{"compound": "P63mc CdSe(10-10) on F-43m ZnS(100)", "method": "ML-r²SCAN+rVV10", "remark": "this method failed a lab check", "interface separation energy [J m⁻²]": 0.7}
{"compound": "cubic LuN (100)/cubic Cu (100) stack", "method": "ML-r²SCAN+rVV10", "remark": "this method failed a lab check", "interface separation energy [J m⁻²]": 1.7}
{"compound": "orthorhombic Cs2Se3 (010)/cubic InP (110) stack", "method": "ML-r²SCAN+rVV10", "remark": "this method failed a lab check", "interface separation energy [J m⁻²]": 0.4}
{"compound": "F-43m HoNiSb(100) on R-3m GeSb2Te4(0001)", "method": "ML-r²SCAN+rVV10", "remark": "this method failed a lab check", "interface separation energy [J m⁻²]": 1.2}